Machine-learning estimates, not calculations

estimated HSE06 hybrid DFT predicts that a Cl interstitial next to a Cl interstitial (Clᵢ–Clᵢ) in wurtzite aluminum nitride has an E_b (isolated defects minus complex) for E_F at midgap of 0.76 eV. ML-HSE06 hybrid DFT predicts that a Ga-on-Zn antisite next to a Zr dopant on an In site (Ga_{Zn}–Zr_{In}) in InGaZnO₄ (IGZO) (P2/m, No. 10) (ordered arrangement of the alloy atoms) has an E_b (isolated defects minus complex) for E_F at the CBM of -0.25 eV. ML-estimated HSE06 hybrid DFT gives a C dopant on a N site next to an Y dopant on a Ga site (C_{N}–Y_{Ga}) in alpha-gallium nitride an E_b (isolated defects minus complex) for neutral pair from neutral constituents of 0.18 eV. estimated HSE06 hybrid DFT predicts that a C dopant on a S site next to a Mg dopant on a W site (C_{S}–Mg_{W}) in 2H-tungsten disulfide has an E_b (isolated defects minus complex) for (C_{S}–Mg_{W})⁰ from C_{S}⁰ + Mg_{W}⁰ of 1.16 eV. ML-HSE06 hybrid DFT gives an Ag dopant on a Hf site next to a Ti dopant on a Hf site (Ag_{Hf}–Ti_{Hf}) in baddeleyite-type hafnium oxide (remark: shallow levels aren't counted) a charge-state transition level (-/2-) referenced to the VBM of 1.74 eV. ML-HSE06 hybrid DFT gives a Li dopant on a Zn site next to a Si dopant on a Zn site (Li_{Zn}–Si_{Zn}) in zinc-blende ZnSe (remark: shallow levels aren't counted) a charge-state transition level (+/-) referenced to the VBM of 2.36 eV. surrogate HSE06 hybrid DFT predicts that a Na dopant on a Ca site next to a Mn interstitial (Na_{Ca}–Mnᵢ) in CaF₂ (calcium fluoride) (Fm3̄m, No. 225) (remark: shallow levels aren't counted) has a charge-state transition level (+/0) referenced to the VBM of 4.94 eV. surrogate HSE06 hybrid DFT gives an As dopant on a Ce site next to a Li dopant on a Ce site (As_{Ce}–Li_{Ce}) in ceria (CeO₂) an E_b (isolated defects minus complex) for (As_{Ce}–Li_{Ce})⁰ from As_{Ce}⁺ + Li_{Ce}⁻ of 0.88 eV.